Predictions of a model fitted to DFT (not simulated directly)

With ML-r2SCAN meta-GGA, we obtain for Hf3 O8 Sn1 (space group I-42m, No. 121) a lattice contribution to the permittivity ε_latt of 55.
Calculations on As1 F4 K1 (space group P21, No. 4) with ML-r2SCAN meta-GGA yield a band center of the strongest IR absorption of 516 cm^-1.
Calculations on Ca6 Fe3 N5 Nb2 Pd3 (space group P312, No. 149) with ML-r2SCAN meta-GGA yield a total DOS at the Fermi energy calculated with SOC of 0.293 per eV per atom.
With ML-r2SCAN meta-GGA, we obtain for Au3 Cu1 Hf4 (space group P4/mmm, No. 123) an energy width of the spin-wave spectrum of 371 meV.
Calculations on Cu5 Dy1 Hf6 (space group Pmm2, No. 25) with ML-r2SCAN meta-GGA yield a reflectivity at the bottom of the spectral dip of 45.9 %.
With ML-r2SCAN meta-GGA, we obtain for Pd7 Rh3 (space group C2/m, No. 12) an elastic constant C66 of 98.7 GPa.
With ML-r2SCAN meta-GGA, we obtain for Ni11 W1 Y1 (space group Imm2, No. 44) a net spin moment of 0.298 μB/atom.
Calculations on the (0001) facet of Ho1 K1 O2 (space group R-3m, No. 166) (from the bulk band edges) with ML-HSE06 hybrid DFT (remark: 4f levels left out) yield an EA of -1.63 eV.
Calculations on Ca5Ag2C2 (space group P21/m) with ML-r2SCAN+rVV10 yield a smallest eigenvalue of the unscreened plasma frequency tensor of 1.48 eV.
With ML-r2SCAN meta-GGA, we obtain for Be1 Ir7 Ni4 (space group R32, No. 155) a specific heat cv at 298 K of 0.174 kJ/(kg K).
With ML-r2SCAN+rVV10, we obtain for BaMg3Pt (space group I4mm) an intensity reflection coefficient at 650 nm of 68.7 %.
With ML-r2SCAN meta-GGA, we obtain for Ni2Co2Al7 (space group C2/m) a characteristic Debye temperature Θ of 611 K.